BaHBr (space group P4/nmm, #129) was studied in ML-r2SCAN+rVV10 and r2SCAN, where its hole-polaron binding energy E$_{b}$ equals 147 meV.

Within ML-r2SCAN+rVV10, CsAuCl4 (space group C2/c) is found to have an estimated band gap with SOC of 1.99 eV.